## Sr₂AuIn₂ (C2/m, #12)
ML-r2SCAN+rVV10 results
reflectance (633 nm): 55.4 %

## CaIrPb (Pnma)
ML-r2SCAN results
reflectance (633 nm): 52.1 %

## HHg3 (P63/mmc)
ML-r2SCAN results
reflectance (633 nm): 57.4 %

## ZrNbMn₁₄ (Cmmm, #65)
ML-r2SCAN results
reflectance (633 nm): 51.5 %

## Y3In5SnPd2Au8 (P1)
ML-r2SCAN results
reflectance (633 nm): 66.2 %

## Ca2O (P-3m1)
ML-r2SCAN results
reflectance (633 nm): 51.1 %

## Nb₂₀In₃Ge₆Au₃C₆ (P-6m2, #187)
ML-r2SCAN results
reflectance (633 nm): 53.6 %

## Ba₁₂Y₂Mo₅Pt₂WAu₂ (P1, #1)
ML-r2SCAN results
reflectance (633 nm): 47.7 %

## Cu6ZnIn (P4/mmm)
ML-r2SCAN results
reflectance (633 nm): 87.5 %

## Y₂Ag₂Bi₂Au₁₇ (I422, #97)
ML-r2SCAN results
reflectance (633 nm): 66.2 %

## V₅S₂N (P2, #3)
ML-r2SCAN results
reflectance (633 nm): 60.1 %

## Sr₂Ag₃Al₅ (Ibam, #72)
ML-r2SCAN results
reflectance (633 nm): 64.5 %